Estimates from a network trained on simulations for known or invented materials (not simulated directly):

Calculations on the Ga0.1875Al0.8125As/Al0.0625Ga0.9375P0.6875Sb0.3125 heterojunction, (001) orientation, at the in-plane lattice constant of GaAs with ML-HSE06 + spin-orbit coupling yield an estimated bandgap of Al0.8125Ga0.1875As of 2.0 eV.
With ML-HSE06 + spin-orbit coupling, we obtain for GaAs0.5625Sb0.4375/AlAs0.0625Sb0.9375 on In0.9625Ga0.0375P(110) an estimated bandgap of GaAs0.5625Sb0.4375 of 0.7 eV.
Calculations on the In0.125Al0.0625Ga0.8125As/Ga0.9375In0.0625As heterojunction, (001) orientation, at the in-plane lattice constant of InP with ML-HSE06 + spin-orbit coupling yield an estimated bandgap of In0.125Al0.0625Ga0.8125As of 0.7 eV.
With ML-HSE06 + spin-orbit coupling, we obtain for the Ge0.1875Si0.8125/Ge heterojunction, (110) orientation, at the in-plane lattice constant of GaAs an estimated bandgap of Si0.8125Ge0.1875 of 0.9 eV.
With ML-HSE06 + spin-orbit coupling, we obtain for the Al0.25Ga0.75As0.75P0.25/Al0.625Ga0.375As0.4375P0.5625 heterojunction, (001) orientation, at the in-plane lattice constant of In0.3125Ga0.6875As an estimated bandgap of Al0.25Ga0.75As0.75P0.25 of 1.4 eV.
Calculations on the Ga0.875In0.125N/Ga0.4375Al0.5625N heterojunction, (0001) orientation, at the in-plane lattice constant of Al0.1875Ga0.8125N with ML-HSE06 + spin-orbit coupling yield an estimated bandgap of In0.125Ga0.875N of 2.7 eV.
With ML-HSE06 + spin-orbit coupling, we obtain for the Sn0.0625Ge0.9375/Ga0.4375In0.5625As heterojunction, (001) orientation, at the in-plane lattice constant of InP an estimated bandgap of Ge0.9375Sn0.0625 of 0.23 eV.
With ML-HSE06 + spin-orbit coupling, we obtain for In0.5Ga0.5As/In0.8125Al0.125Ga0.0625As0.0625P0.9375 on GaAs(001) an estimated bandgap of In0.5Ga0.5As of 0.8 eV.
With ML-HSE06 + spin-orbit coupling, we obtain for the AlAs0.5P0.25Sb0.25/Ga0.3125Al0.6875As heterojunction, (001) orientation, at the in-plane lattice constant of GaP0.25Sb0.75 an estimated bandgap of AlAs0.5P0.25Sb0.25 of 1.3 eV.
With ML-HSE06 + spin-orbit coupling, we obtain for In0.1875Al0.8125As/In0.3125Al0.5Ga0.1875As on AlAs0.4375P0.5625(001) an estimated bandgap of In0.1875Al0.8125As of 1.6 eV.
With ML-HSE06 + spin-orbit coupling, we obtain for the Cd0.5Hg0.5Te/Cd0.6875Mg0.3125Se0.1875Te0.8125 heterojunction, (001) orientation, at the in-plane lattice constant of CdTe an estimated bandgap of Hg0.5Cd0.5Te of 0.38 eV.
Calculations on Si0.625Ge0.375/Si0.875Ge0.125 on MgS(110) with ML-HSE06 + spin-orbit coupling yield an estimated bandgap of Si0.625Ge0.375 of 0.9 eV.